Surrogate-model predictions for real and hypothetical materials (not simulated directly).

compound	theory	remark	threshold shift [V]
stack with a mixed oxide of tungsten (75%) and calcium (25%) between amorphous SiO2 and amorphous HfO2	ML-r2SCAN	a learned potential made the glass; this method failed a lab check; the HfO2 is largely crystalline	-0.373
stack with a mixed oxide of lanthanum (50%) and rubidium (50%) between amorphous SiO2 and amorphous HfO2	ML-r2SCAN	a learned potential made the glass; this method failed a lab check; the HfO2 is largely crystalline	-1.364
stack with a mixed oxide of magnesium (75%) and aluminum (25%) between amorphous SiO2 and amorphous HfO2	ML-r2SCAN	a learned potential made the glass; this method failed a lab check; the HfO2 is largely crystalline	-0.254
stack with a mixed oxide of germanium (75%) and technetium (25%) between amorphous SiO2 and amorphous HfO2	ML-r2SCAN	a learned potential made the glass; this method failed a lab check; the HfO2 is largely crystalline	-0.177